## SrAg2GeAs2S12 in Cmm2
ML-r2SCAN results
formation energy from the elements: -0.40 eV atom⁻¹

## NbCrN on SiGe(110)
ML-r2SCAN results
areal energy density of the interface: 0.62 J m⁻²

## cubic Ge(111) with a hexagonal CdSe(11-20) overlayer
ML-r²SCAN+rVV10 with HSE06 band edges results
valence band discontinuity ΔE_v (positive if higher in CdSe): -1.45 eV

## Dy5Ag2Te2 in Cmce, (100) surface
an ML model of the study of adsorption in HSE06+D4 (starting from r²SCAN's structures) results
energy of adsorption of fluorine from D4-corrected HSE06: -3.06 eV